Calculated results with some random noise added

Within approximate HSE06, Au interstitial in charge state +1 in SnO2 [P42/mnm] (rutile) is found to have a migration energy (along [0 0 1]) of 0.11 eV.
Within approximate HSE06, a vacancy left by a missing O atom next to the O vacancy in HfZrO4 [Pc] (an ordered alloy) is found to have a complex binding energy for total charge -4 of 0.71 eV.
Within approximate HSE06, titanium on the zirconium site paired with a fluorine interstitial in monoclinic ZrO2 (remark: Ti_Zr–F_i can rearrange into a lower defect; F_i can rearrange into a lower defect) is found to have a binding energy of the -1 complex of 0.11 eV.
Within approximate HSE06, the Te_Si-C_i pair in silicon (remark: the host may rearrange around Te_Si–C_i(0)) is found to have an association energy for Te_Si(0) + C_i(0) → Te_Si–C_i(0) of 1.49 eV.
Zr on Si's site next to a vacancy of Si in α-quartz SiO2 was studied in approximate HSE06 (remark: a lower state of Zr_Si–v_Si(+1) may be missing; Zr_Si–v_Si can rearrange into a lower defect), where its ε(+1/0) above the valence band maximum equals 1.21 eV.
The nearest-neighbour pair of Zn substituting for Ga and the Te-on-P substitution in zinc-blende GaP was studied in approximate HSE06, where its binding energy of the complex formed via Te_P(+1) + Zn_Ga(-1) → Te_P–Zn_Ga(0) equals 0.49 eV.
Within approximate HSE06, substitutional B on the Ga sublattice paired with a Si_As substitution in cubic GaAs (remark: B_Ga–Si_As(-1) can rearrange into a lower defect) is found to have a binding energy at E_F = mid-gap of 0.05 eV.
Within approximate HSE06, the 1NN complex of an empty S lattice site with the S monovacancy in bulk 2H-WS2 is found to have a 0/-1 level, VBM-referenced of 1.21 eV.
Within approximate HSE06, the first-neighbour pair formed by N substituting for Ge and Al at a site normally held by Ge in diamond-cubic Ge is found to have a charge-conserving binding energy for Al_Ge(-1) + N_Ge(+1) → Al_Ge–N_Ge(0) of 1.85 eV.
Within approximate HSE06, a complex of F substituting for N and Li at a Ga site in wurtzite GaN [P63mc] is found to have a binding energy (positive if they attract) (F_N(+2) + Li_Ga(-2) → F_N–Li_Ga(0)) of 2.5 eV.
Within approximate r2SCAN, vacancy-mediated Ga diffusion in BAs [F-43m] (zinc-blende, on B's site, paired with a vacancy of B, charge -3) (remark: The r2SCAN search in 216 sites also met a path whose top is at only about 3.4 eV) is found to have a diffusion barrier (in all three dimensions) of 3.62 eV.
Within approximate HSE06, Y in place of one Al atom beside C at a N site in wurtzite AlN [P63mc] is found to have a complex binding energy for total charge 0 of 0.6 eV.